Q: What does ML-r2SCAN give for Rb2Cr2HAsO10 (P3221)?
A: The effective hole mass parallel to the ab plane is 28 m_e.